At the ML-r2SCAN+rVV10 level, Mg3Cd4SnTe8 (magnesium cadmium tin telluride) (space group R3m, No. 160) (remark: without LO-TO splitting) shows a highest optical phonon frequency at Γ of 259 1/cm. According to ML-PBEsol+U, BaBiO3 (barium bismuth oxide) (space group P21/c, No. 14) (remark: without LO-TO splitting) has a highest optical phonon frequency at Γ of 530 1/cm. According to ML-r2SCAN+U, CuAt2O6 (space group P21, No. 4) (remark: without LO-TO splitting) has a highest optical phonon frequency at Γ of 719 1/cm. According to ML-r2SCAN+U, NdMnO4 (space group P21/c) (remark: without LO-TO splitting) has a highest optical phonon frequency at Γ of 857 1/cm. At the ML-r2SCAN+rVV10 level, RhSbSe4 (space group C2/m, No. 12) (remark: without LO-TO splitting) shows a highest optical phonon frequency at Γ of 257 1/cm. According to ML-DFT-r2SCAN, Mg2TiO4 (space group P4122) (remark: without LO-TO splitting) has a highest optical phonon frequency at Γ of 730 1/cm. At the ML-r2SCAN+U level, Li4Sc3Mn(PO4)4 (space group Cmc21, No. 36) (remark: without LO-TO splitting) shows a highest optical phonon frequency at Γ of 1115 1/cm. At the ML-HSEsol level, In6Ga6Te28Au2S (space group C2) (remark: without LO-TO splitting) shows a highest optical phonon frequency at Γ of 274 1/cm. According to ML-DFT-r2SCAN, TiZr2Ni4Sb4 (titanium zirconium nickel antimonide) (space group I-42m, No. 121) (remark: without LO-TO splitting) has a highest optical phonon frequency at Γ of 261 1/cm. According to ML-DFT-r2SCAN, SrLaTiN3 (strontium lanthanum titanium nitride) (space group P4/nmm, No. 129) (remark: without LO-TO splitting) has a highest optical phonon frequency at Γ of 774 1/cm. At the ML-r2SCAN+rVV10 level, BaCaY2S5 (barium calcium yttrium sulfide) (space group P21/m, No. 11) (remark: without LO-TO splitting) shows a highest optical phonon frequency at Γ of 349 1/cm. At the ML-DFT-r2SCAN level, NdOCl (space group Pnma) (remark: without LO-TO splitting) shows a highest optical phonon frequency at Γ of 510 1/cm. At the ML-DFT-r2SCAN level, La3ScO6 (lanthanum scandium oxide) (space group Cmc21, No. 36) (remark: without LO-TO splitting) shows a highest optical phonon frequency at Γ of 626 1/cm. At the ML-DFT-r2SCAN level, (GaH7N4)2(Ga3H2N8) (space group P21, No. 4) (remark: without LO-TO splitting) shows a highest optical phonon frequency at Γ of 3615 1/cm. At the ML-r2SCAN+U+rVV10 level, Cs2MnF5·H2O (space group Cmcm, No. 63) (remark: without LO-TO splitting) shows a highest optical phonon frequency at Γ of 3476 1/cm. At the ML-DFT-r2SCAN level, Cs6Sr6Mg7Ge3F38 (space group Immm, No. 71) (remark: without LO-TO splitting) shows a highest optical phonon frequency at Γ of 542 1/cm. At the ML-r2SCAN+U level, CdMnCr2O6 (cadmium manganese chromium oxide) (space group R3, No. 146) (remark: without LO-TO splitting) shows a highest optical phonon frequency at Γ of 666 1/cm. According to ML-DFT-r2SCAN, Ga27P25N2 (space group P1) (remark: without LO-TO splitting) has a highest optical phonon frequency at Γ of 510 1/cm. At the ML-r2SCAN+rVV10 level, AuSbTe (space group C2/c, No. 15) (remark: without LO-TO splitting) shows a highest optical phonon frequency at Γ of 166 1/cm. According to ML-r2SCAN+U, NbV3O8 (niobium vanadium oxide) (space group Cmmm, No. 65) (remark: without LO-TO splitting) has a highest optical phonon frequency at Γ of 794 1/cm. According to ML-DFT-r2SCAN, Ag2Sc2ZrS6 (silver scandium zirconium sulfide) (space group P2, No. 3) (remark: without LO-TO splitting) has a highest optical phonon frequency at Γ of 341 1/cm. According to ML-DFT-r2SCAN, Ni4FeP (nickel iron phosphide) (space group P4/mcc, No. 124) (remark: without LO-TO splitting) has a highest optical phonon frequency at Γ of 389 1/cm. At the ML-r2SCAN+rVV10 level, Li4PbCl6 (space group R-3c) (remark: without LO-TO splitting) shows a highest optical phonon frequency at Γ of 352 1/cm. At the ML-r2SCAN+U level, CaNbF6 (calcium niobium fluoride) (space group C2, No. 5) (remark: without LO-TO splitting) shows a highest optical phonon frequency at Γ of 631 1/cm.